Values estimated by a neural network for known or invented materials (not first-principles results):

With an ML model of a learned potential, we obtain for a-Ge₀.₃₈Sc₀.₃₃Al₀.₂₉O₁.₁₂₇N₀.₃₇₆ a density of 3.74 g/cm³. With ML-r²SCAN+rVV10, we obtain for Ag(001)/orthorhombic perovskite-structured NaTaO₃(001) (remark: this method failed a lab check) a work of separation of 0.63 J/m². With ML-r²SCAN+rVV10, we obtain for Ir(111)/fluorite-structured SrF₂(111) (remark: this method failed a lab check) a work of separation of 0.54 J/m². Calculations on interstitial cobalt (Coᵢ) in Tl₃ErSe₃ (#11) (in the growth that favours it most) with ML-r²SCAN with HSE06 band edges (remark: further charges may be stable) yield a formation energy with Fermi level in mid gap of 1.56 eV. Calculations on the (0001) surface of Sr3AlZrTaO9 (P3m1) (from the bulk band edges) with ML-DFT-HSE06 yield an ionization energy of 5.68 eV. Calculations on Fm-3m Au(100) on Pmmn Cu3Al(001) with ML-r²SCAN+rVV10 (remark: this method failed a lab check) yield a work of separation of 2.91 J/m². Calculations on SrCuAs₂O₇ (#14) with ML-r²SCAN and HSE06 yield a static dielectric constant of 7.6. With ML-r²SCAN+rVV10, we obtain for Y8As7S9 (Cmm2) a bulk modulus of 84 GPa. Calculations on a Cs₂AgBr₃Cl(102) slab (#38) with ML-DFT-r2SCAN yield a surface energy of 0.11 J/m2. Calculations on amorphous Zr56Hf30Si14 oxynitride with 38% N with ML-DFT-r2SCAN (remark: a learned potential made the glass) yield a static dielectric constant of 23.6. With ML-r²SCAN+rVV10 with HSE06 band edges, we obtain for a hexagonal Zn(0001)/cubic KMgF₃(100) Schottky contact (remark: this method failed a lab check) an electron barrier of 4.21 eV. Calculations on an AuYPdGe₂(213) slab (#119) with ML-DFT-r2SCAN yield a work function of 4.13 eV.